Machine-learning estimates, not calculations

ML-predicted r2SCAN+rVV10 run on Fm-3m Rh(110) on top of P-3m1 PtSe2(0001) finished: work of separation = 1.9 J/m²
ML-predicted r2SCAN+rVV10 run on Fd-3m LuIr2(100) on P21/m Zn3Mo2O9(001) (remark: this method failed a lab check: work of separation) finished: work of separation = 2.1 J/m²
ML-predicted r2SCAN+rVV10 run on baddeleyite-type HfO2(−111)–Sr(111) interface (remark: this method failed a lab check: a work of adhesion's change between two substrates) finished: work of separation = 1 J/m²
ML-predicted r2SCAN+rVV10 run on I-4 InPS4(100) on top of C2/c CaAl4O7(100) finished: work of separation = 0.4 J/m²
ML-predicted r2SCAN+rVV10 run on Pnma Sr2Sn(001) on top of Pnma NdScO3(100) finished: work of separation = 1.1 J/m²
ML-predicted r2SCAN+rVV10 run on Fm-3m Co2MnGe(111) on top of P6_3/mmc NiSb(10-10) finished: work of separation = 2.9 J/m²
ML-predicted r2SCAN+rVV10 run on Pm-3m SrTiO3(100) on top of I-42d CuBSe2(101) finished: work of separation = 0.7 J/m²
ML-predicted r2SCAN+rVV10 run on Pm-3n Mo3Ge(111) on top of Fd-3m LaMg2(111) finished: work of separation = 3 J/m²